Values estimated by a neural network for real and hypothetical materials (not calculations).

ML-r²SCAN run on Cu3Mg2AsO6 in C2/m finished: transverse sound speed = 3.54 km/s
ML-r²SCAN run on Ta4W3V in P4/mmm finished: transverse sound speed = 2.21 km/s
ML-r2SCAN+U run on CaMnNb2O8 in P-1 finished: transverse sound speed = 3.32 km/s
ML-r²SCAN run on Sc4Ta3GeMo6C8 in P-3m1 finished: transverse sound speed = 3.88 km/s
ML-r²SCAN run on triclinic Zr14Mn2Ge16PdRu40Rh7 in P1 finished: transverse sound speed = 3.18 km/s
ML-r2SCAN+U run on Rb2MnF4 in I4/mmm finished: transverse sound speed = 2.20 km/s
ML-r²SCAN run on rhombohedral Y3Hf9FeIr4 in R-3m finished: transverse sound speed = 1.92 km/s
ML-r²SCAN run on hexagonal SrZn15Ag5Pd6 in P6/mmm finished: transverse sound speed = 1.90 km/s